Predictions of a model fitted to DFT:

Formula; Symmetry; Theory; Remark; Predicted band gap [eV]
hexagonal CsDySe2; P6_3/mmc; ML-HSE06; 4f levels left out; 2.65
tetragonal Gd2VZnAs2O2; P-4m2; ML-HSE06; -; 0.04
rhombohedral CaPbAlTaO6; R3; ML-G0W0 with spin-orbit coupling; -; 4.88
monoclinic Re2Te12W9N6; Pc; ML-HSE06; -; 0.19
tetragonal Ce6MgS12; I-42m; ML-HSE06; -; 0.00
monoclinic H15C17N7O6; Cm; ML-DD-RSH-CAM with spin-orbit coupling; -; 4.36
orthorhombic MgW2MoN6; Cmcm; ML-HSE06; -; 0.92
triclinic Na2Zr7Zn2N14; P-1; ML-HSE06; -; 1.89
InGa2Ag2BiSe6; P-1; ML-HSE06; -; 1.37
SiKTe; I4/mmm; ML-HSE06; -; 0.88
AlInHfS3; Cmcm; ML-HSE06; -; 0.28
triclinic C10H20O2Si; P-1; ML-GW (G0W0 from HSE06); -; 7.91
AgSbMgSiS4; I-4; ML-HSE06; -; 1.84
orthorhombic Sb4PH6; Pbam; ML-HSE06; -; 0.84
triclinic SrCaTa4Ge8O28; P1; ML-HSE06; -; 5.53
monoclinic KAgPO3; C2/m; ML-HSE06; -; 3.50
CsCuHfSe3; Pnma; ML-HSE06; -; 1.18
monoclinic Ca6SiBi2; P2_1/c; ML-GW (G0W0 from r2SCAN); -; 0.78
tetragonal GaB3P2Te2; P-4m2; ML-HSE06; -; 0.84
orthorhombic Tb3OsO7; Cmcm; ML-HSE06; 4f levels left out; 2.40
orthorhombic Ag2BeSiO4; C222_1; ML-HSE06; -; 2.56
orthorhombic Bi2GeO5; Cmc2_1; ML-HSE06; -; 3.72
monoclinic Tl4OTe; P2_1/m; ML-HSE06; -; 0.63
orthorhombic TlDy3Te2; Immm; ML-HSE06; 4f levels left out; 0.00
CsRb2AcAs2O8; Ima2; ML-HSE06; -; 5.50
Cs4NiPtAs4; C2/m; ML-HSE06; -; 1.29
orthorhombic RbK2Tl3Cl6; Pmmm; ML-HSE06; -; 4.06
triclinic Sr4GeN4; P-1; ML-HSE06; -; 1.89
triclinic GeAs2Se3O3; P-1; ML-HSE06; -; 2.31
Sr2Co8Sn2As3P; P4/mmm; ML-HSE06; -; 0.00
orthorhombic Ac2H3As3O9; Pnma; ML-HSE06; -; 5.61
K6RePo2I3Br15; P21; ML-HSE06; -; 2.29